| Compound | Symmetry | System | Theory | Remark | Result |
|---|---|---|---|---|---|
| Os(0001)/BaWO$_{4}$(101) interface | - | - | ML-r²SCAN+rVV10 | this method failed a lab check | interfacial work of separation 0.6 J/m^2 |
| ZnMg$_{3}$O$_{4}$ | Cm | Ho at the Zn position | ML-r²SCAN with HSE06 band edges | further charges may be stable; 4f levels left out | donor level (1+/0) above E$_{v}$ 4.2 eV |
| crystalline HfZrN2 on amorphous ZrO2 with 4.5 O/nm² between them | - | - | ML-r2SCAN | a learned potential made the glass | ideal work of separation with unrelaxed surfaces 5.3 J/m^2 |
| InAl$_{2}$Mg$_{3}$S$_{3}$ | P6$_{3}$mc | - | ML-HSE06 | - | predicted energy gap 0.0 eV |
| RuFe$_{2}$Sr$_{3}$O$_{9}$ | P-3m1 | neutral O vacancy, under oxygen-rich conditions | ML-r2SCAN | - | defect formation energy 1.7 eV |
| SrCN$_{2}$(01-12) [R-3m]/GaN(110) [F-43m] interface | - | - | ML-r²SCAN+rVV10 | this method failed a lab check | interfacial work of separation 1.1 J/m^2 |
| Ca(111) [Fm-3m]/CoGa(110) [Pm-3m] interface | - | - | ML-r²SCAN+rVV10 | this method failed a lab check | interfacial work of separation 2.3 J/m^2 |
| Ga$_{2}$VO$_{7}$P | Cm | (010) face, from the bulk band edges | ML-r²SCAN+U | - | ionization potential 6.3 eV |
| Cu$_{2}$PdHf | Pmmn | (001) face | ML-RPBE | - | DFT (RPBE) adsorption energy for H* -0.3 eV |
| TaZr$_{2}$S$_{6}$ | C2/m | S hopping between interstitial positions, path: the easiest | ML-r²SCAN+rVV10 on a learned potential's paths | - | migration energy 0.6 eV |
| Zr4Si4As2SeS | P4mm | - | ML-r2SCAN | - | shear modulus 85 GPa |
| CaNi2Zn4 | I4/mmm | neutral Ni vacancy, Ni-rich | ML-r2SCAN | - | defect formation energy 1.0 eV |
| crystalline Ag$_{3}$Zr in contact with a-Al$_{2}$O$_{3}$ | - | - | ML-r2SCAN | a learned potential made the glass; this method failed a lab check | effective work function (EWF) 4.0 eV |
| NbLaBa$_{2}$O$_{6}$ | R-3c | - | ML-r²SCANh | without LO-TO splitting | highest phonon wavenumber at q = 0 (without LO–TO splitting) 789 1/cm |
| Zr12In3B6Au3C7 | P-6m2 | (20-21) surface | ML-r2SCAN | - | r2SCAN-calculated hydrogen adsorption energy ΔE_H -1.0 eV |
| Rh2CoGa | Fm-3m | - | ML-r2SCAN | - | predicted energy gap 0.0 eV |
| Mg4Nb9Ga15S4O44 | P21 | - | ML-HSE06 | - | predicted energy gap 2.9 eV |
| Sr$_{3}$C$_{3}$H$_{2}$ | Cmcm | - | ML-r²SCAN+rVV10 | - | E$_{f}$ -0.3 eV/atom |
| IrSc | Pm-3m | (221) face | ML-r2SCAN | - | specific surface energy 2.3 J/m^2 |
| P-3m1 SrZn2As2(10-11) on P-3m1 SrMg2As2(0001), fit 3 | - | - | ML-r²SCAN+rVV10 with HSE06 band edges | - | E$_{v}$(SrZn$_{2}$As$_{2}$) - E$_{v}$(SrMg$_{2}$As$_{2}$) 0.6 eV |
| Ta$_{2}$Fe$_{3}$Ca | P6/mmm | neutral Ca vacancy, under calcium-rich conditions | ML-PBEsol | - | defect formation energy 2.7 eV |
| CaCu3SnTc3O12 | P-1 | - | ML-r²SCAN+U | - | predicted energy gap 0.6 eV |
| a-Si$_{0.55}$Al$_{0.28}$Zr$_{0.17}$O$_{0.97}$N$_{0.59}$ | - | - | ML-r²SCAN+rVV10 | a learned potential made the glass | formation energy per atom (E$_{form}$) -2.4 eV/atom |
| CdSc$_{16}$Ge$_{11}$ | P-4 | - | ML-r2SCAN | - | predicted energy gap 0.0 eV |